Surrogate-model predictions

sapphire (Al2O3), Ta-vacancy pair (Ta_Al–V_O)
functional: surrogate hybrid DFT (HSE06)
pairing energy (neutral defects, energy released on pairing): 1.8 eV

monoclinic HfO2, Ca-Mn pair (Ca_Hf–Mn_i)
functional: ML-estimated hybrid DFT (HSE06)
pairing energy ((Ca_Hf–Mn_i)′ formed from Ca_Hf′′ + Mn_i^{•}, energy released on pairing): 0.95 eV

ZnGaInO4 (space group P2/m, No. 10), Al-Mn pair (Al_Zn–Mn_In), alloy with ordered site occupancy
functional: estimated hybrid DFT (HSE06)
pairing energy (EF at the CBM, energy released on pairing): 0.04 eV

cuprite (Cu2O), Mg-Sc pair (Mg_Cu–Sc_Cu)
functional: ML-predicted hybrid DFT (HSE06)
pairing energy (EF at the CBM, energy released on pairing): -0.01 eV

beta-Ga2O3 (space group C2/m), N on O's site next to interstitial O
functional: ML-hybrid DFT (HSE06)
pairing energy ((N_O–O_i)^{×} formed from N_O^{×} + O_i^{×}, energy released on pairing): 0.65 eV

monoclinic ZrO2 (space group P21/c), C on O's site next to In on Zr's site
functional: ML-predicted hybrid DFT (HSE06)
pairing energy ((C_O–In_Zr)′′′ formed from C_O′′ + In_Zr′, energy released on pairing): -0.18 eV

diamond cubic Si (space group Fd-3m), Ge on Si's site next to a vacancy of Si
functional: ML-hybrid DFT (HSE06)
pairing energy ((Ge_Si–V_Si)′′ formed from Ge_Si^{×} + V_Si′′, energy released on pairing): 0.39 eV

4H-SiC (space group P63mc), Ag on C's site next to N on Si's site
functional: surrogate hybrid DFT (HSE06)
pairing energy ((Ag_C–N_Si)^{×} formed from Ag_C′ + N_Si^{•}, energy released on pairing): 3.15 eV